# Predictions of a model fitted to DFT for materials that may not exist

a-SiO2/(Nd,Mg)Ox/a-HfO2 (Nd:Mg = 75:25 in the interlayer) by ML-r2SCAN meta-GGA (remark: a learned potential made the glass; this method failed a lab check; the HfO2 is largely crystalline) → threshold voltage shift ΔVth -0.54 V
MgPd (space group Cmcm), (110) surface by ML-r2SCAN+rVV10 → E_vac − EF 3.8 eV
junction between MgSe and Ge, pseudomorphic on Si0.875Sn0.125(110) by ML-HSE06 + spin-orbit coupling (remark: this method failed a lab check) → conduction-band edge of Ge above that of MgSe -0.4 eV
Ni2MgO3 (space group P-3m1), interstitial Mg by an ML model of the study of a defect (r2SCAN, against HSE06's band edges, with one trapped carrier's self-interaction removed) (remark: further charges may be stable) → defect formation enthalpy at mid-gap EF under the growth conditions most favourable to the defect 5.7 eV
Ba2 O6 Sr1 W1 (space group P-43n, cubic) by ML-r2SCANh (remark: without LO-TO splitting) → maximum zone-center phonon frequency (no LO-TO splitting) 830 cm^-1
monolayer WSi2N4 on Cu(111) by ML-r2SCAN+rVV10 → unrelaxed interfacial cleavage energy 0.4 J m-2
Zr4PrAg (space group P4/mmm), (001) surface by ML-r2SCAN meta-GGA → hydrogen adsorption energy calculated with the r²SCAN functional -0.9 eV
Bi1 Cs3 S8 Sc3 (space group R-3m, rhombohedral) by ML-HSE06 hybrid DFT → predicted band-gap energy 0.0 eV